# Approximate values from a learned model for possibly hypothetical materials (not calculations)

Task: estimate the ML-DFT-r2SCAN result for Nd2Sm2Ga6O15 (space group P1).
Answer: high-frequency relative permittivity 4.18

Q: What does ML-DFT-r2SCAN give for the (010) surface of La15Tl6NiSn3Os3 (space group Cmcm)?
A: The electron work function is 3.16 eV.

Task: estimate the ML-DFT-r2SCAN result for amorphous Al66Ti22Hf12 oxide (remark: a learned potential made the glass).
Answer: static relative permittivity 13.4

Task: estimate the ML-DFT-r2SCAN result for the (11-20) surface of CdGaAsS (space group R3m).
Answer: valence band maximum below the vacuum level 5.61 eV

Q: What does ML-DFT-r2SCAN give for vanadium nitride in contact with gallium nitride (000-1)?
A: The interface energy E_int is 1.08 J/m².

Task: estimate the ML-r2SCAN+rVV10 with HSE06 band edges result for a Td-MoTe2 contact to 1L zirconium trisulfide (remark: this method failed a lab check).
Answer: n-type barrier height 0.25 eV

Q: What does ML-DFT-r2SCAN give for TlZr3N5 (space group Cmcm)?
A: The incompressibility is 169 GPa.

Q: What does ML-r2SCAN+D3 give for amorphous Ge18Si15Te67 (remark: a learned potential made the glass)?
A: The energy of formation (E_form) is 0.05 eV/atom.

Task: estimate the ML-DFT-r2SCAN result for MgPdCu (space group Cm).
Answer: E_form -0.38 eV/atom

Task: estimate the ML-r2SCAN with HSE06 band edges result for interstitial Be in Cd4BeTe5 (space group I-4) (at the defect's most favorable μ limit) (remark: further charges may be stable).
Answer: defect formation energy with EF halfway between the VBM and CBM 2.01 eV

Q: What does ML-DFT-HSE06 give for NaTiO3 (space group R-3)?
A: The estimated VBM–CBM gap is 4.49 eV.

Q: What does ML-r2SCAN+rVV10 with HSE06 band edges give for the disilicon dinitride oxide (110)–osmium(0001) interface?
A: The n-type barrier height is 4.31 eV.

Task: estimate the ML-DFT-HSE06 result for Er2HfSe5 (space group Pnma) (remark: 4f levels left out).
Answer: estimated VBM–CBM gap 1.60 eV

Task: estimate the ML-DFT-r2SCAN result for a-(SiO2)0.693(Ta2O5)0.163(Al2O3)0.144 (remark: a learned potential made the glass).
Answer: estimated Eg including tail states 3.78 eV

Q: What does ML-DFT-r2SCAN give for Cs4Pb8Sn (space group I4mm)?
A: The optical dielectric constant calculated with r2SCAN is 10.8.

Q: What does ML-r2SCAN+U give for AsAlF6 (space group Pnnm)?
A: The incompressibility is 37.8 GPa.